Estimates for ideal, clean interfaces

When the Zn(0001)–V-terminated V₃Si(001) interface is calculated with surrogate r2SCAN+rVV10 (remark: this method has passed no lab check, and failed one on pairs that react), the reversible work per unit area to separate the interface into two free surfaces is 2.97 J/m2.
When the Y(0001)–CeO₂(111) interface is calculated with surrogate r2SCAN+rVV10 (remark: this method failed a lab check: a work of adhesion's change between two substrates), the reversible work per unit area to separate the interface into two free surfaces is 3.07 J/m2.